Surrogate-model predictions

{"compound": "ZrB2 (10-11) on a Sc3InN (100) substrate", "method": "ML-estimated r²SCAN+rVV10", "work of separation [J m-2]": 2.93}
{"compound": "α-W (111) on a Ti3Al (10-10) substrate", "method": "ML-estimated r²SCAN+rVV10", "work of separation [J m-2]": 5.08}
{"compound": "IrF3 (10-14) on a SrGd2O4 (001) substrate", "method": "ML-estimated r²SCAN+rVV10", "work of separation [J m-2]": 2.79}
{"compound": "Cmc21 Mg2PN3(100) on R3m MoS2(0001)", "method": "ML-estimated r²SCAN+rVV10", "work of separation [J m-2]": 0.48}
{"compound": "Fm-3m Th(111) on Fm-3m Al(111)", "method": "ML-estimated r²SCAN+rVV10", "work of separation [J m-2]": 2.41}
{"compound": "NiGe (011) on a cubic La (111) substrate", "method": "ML-estimated r²SCAN+rVV10", "work of separation [J m-2]": 3}
{"compound": "HfRu (110) on a Ti2C (110) substrate", "method": "ML-estimated r²SCAN+rVV10", "work of separation [J m-2]": 3.68}
{"compound": "Ti5Si3 (10-11) on an InS (010) substrate", "method": "ML-estimated r²SCAN+rVV10", "remark": "this method failed a lab check: work of separation", "work of separation [J m-2]": 3.03}
{"compound": "Pd7Se2 (100) on an Ir (111) substrate", "method": "ML-estimated r²SCAN+rVV10", "work of separation [J m-2]": 3.33}
{"compound": "HfRu (110) on a Mo2N (100) substrate", "method": "ML-estimated r²SCAN+rVV10", "work of separation [J m-2]": 3.83}
{"compound": "Nb (110)/B-terminated Mo2B (001) (CuAl2 type)", "method": "ML-estimated r²SCAN+rVV10", "remark": "this method has passed no lab check, and failed one on pairs that react", "work of separation [J m-2]": 5.15}
{"compound": "Pnma GeS(100) on Fm-3m RbH(110)", "method": "ML-estimated r²SCAN+rVV10", "work of separation [J m-2]": 0.52}